Approximate values: calculated results with some random noise added.

Modelling manganese interstitial migration in polar orthorhombic hafnium dioxide (Pca21, #29, neutral charge state, unpaired electrons: 1) (remark: If the spin changes on the way, to 3 unpaired electrons, the barrier in r2SCAN could be as low as 1.61 eV; If the spin changes on the way, to 3 unpaired electrons, the barrier in HSE06 could be as low as 1.47 eV) with approximate HSE06, one finds that the Em along [0 0 1] is about 2.2 eV.
The 3D migration barrier obtained with approximate r2SCAN for hydrogen interstitial migration in orthorhombic yttrium(III) fluoride (Pnma, #62, 1- charge state) is about 0.47 eV.
The approximate dielectric-dependent hybrid+SOC value of the VBO (K0.5Na0.5TaO3 − YAl0.5Sc0.5O3) for K0.5Na0.5TaO3/YAl0.5Sc0.5O3 on SrTiO3(001) is about 0.0 eV.
In this work, the VBO (SrZrO3 − InGaP2) for the orthorhombic SrZrO3(001)/InGaP2(100) [zincblende (110)] heterojunction at the approximate r2SCAN+rVV10 with HSE06 band edges level is about -3.04 eV.
Density functional theory with approximate HSE06 puts the binding energy for neutral pair from neutral constituents (> 0 is attractive) for the complex formed by a substitutional beryllium dopant and a substitutional silicon dopant (Be_C–Si_C) in diamond (carbon) at about 2.9 eV.
If you need the ΔG_seg at grain boundaries for the La impurity in Ag at T = 500 K, approximate r2SCAN gives about -0.92 eV.
In approximate HSE06, the (0/−) CTL below the CBM associated with F on O's site next to Mg on Si's site in α-quartz SiO2 (P3221) is 5.04 eV.
The approximate HSE06 functional places the 3D migration barrier for gallium interstitial migration in bixbyite scandium(III) oxide (Ia-3, #206, 1+ charge state) at about 1.14 eV.
This section concerns nickel interstitial migration in monoclinic zirconium oxide (P21/c, #14, 2+ charge state) (remark: At the highest saddle the closed shell isn't the lowest electronic state; If the spin changes on the way, to 2 unpaired electrons, the barrier in r2SCAN could be as low as 3.06 eV; If the spin changes on the way, to 2 unpaired electrons, the barrier in HSE06 could be as low as 2.79 eV), whose barrier to migration along the (1 0 0) plane in approximate r2SCAN is 4.12 eV.
Using approximate HSE06, we find that the energy of segregation from the silicon interior to the interface for Ge on (001) Si with Pb substitution for either Ge or Si at the interface (incorporated dose: 1.69x10^14 at/cm2) is about -0.1 eV.
[approximate HSE06+SOC] The dopant segregation energy referenced to the bulk for P_Ge at the a-Ti0.50(Si,Ge)0.50/Si0.5Ge0.5 interface (layer 1, site 3, neighbors: 1 Ti + 2 Ge + 2 Si, sample 17) is -0.9 eV.
At the approximate PBE0 level, the (0/−) CTL above the VBM for the complex formed by a lithium-on-zinc substitution and a lithium-on-zinc substitution (Li_Zn–Li_Zn) in monoclinic indium gallium zinc oxide (InGaZnO4) (P2/m, #10, atomically ordered alloy) (remark: the host may rearrange around Li_Zn–Li_Zn(0)) is about 1.3 eV.
For a system consisting of a TiW(110) [bcc (110)] contact on Rb2S5(001) (remark: this method failed a lab check: a barrier's change between two metals on one substrate), the approximate r2SCAN+rVV10 with HSE06 band edges p-SBH is 1.37 eV.
We consider Al- or Ga-site In at the AlN-on-GaN(0001) interface (incorporated dose: 2.85x10^14 at/cm2), for which the approximate r2SCAN dopant energy at the interface relative to that in bulk GaN is -0.15 eV.
Approximate r2SCAN upper bound on the 3D migration barrier for titanium interstitial migration in β-gallia (C2/m, #12, 4+ charge state): about 2.1 eV.
For the change in electron Schottky barrier height of As_Si at the a-Ti0.50Si0.50/Si contact (plane 4, site 4, 4 Si neighbours, sample 15), approximate HSE06+SOC yields -0.83 eV.
Estimated binding energy for Ti_Ga^+ + v_Ga^0 -> (Ti_Ga-v_Ga)^+ (> 0 is attractive) for Ti on Ga's site next to a vacancy of Ga in β-Ga2O3 (C2/m) (remark: v_Ga can rearrange into a lower defect) (approximate HSE06): about -0.61 eV.
The approximate r2SCAN (Ansatz, on VASP's structure) value of the change in electron Schottky barrier height for As_Si at the a-Pt0.50Si0.50/Si contact (plane 2, site 4, 4 Si neighbours, sample 2) is -0.26 eV.
